Crystal & Space group & Case & Theory & Remark & Result \\
\hline
K4AlIr3S8 & P63/mmc & neutral K vacancy, K-rich & ML-r2SCAN & - & formation energy 2.36 eV \\
NbTeBr$_{3}$ & Ama2 & - & ML-r2SCAN+rVV10 & - & enthalpy of formation -0.88 eV per atom \\
melt-quenched amorphous Ta$_{0.31}$Se$_{0.3}$Sb$_{0.22}$Te$_{0.17}$ & - & - & ML-r2SCAN+rVV10 & a learned potential made the glass & E-modulus 45.4 GPa \\
CaMgPa$_{4}$Cu$_{2}$O$_{13}$ & Cc & at 300 K & ML-r2SCAN+U & - & monoisotopic lattice thermal conductivity 1.79 W/(m·K) \\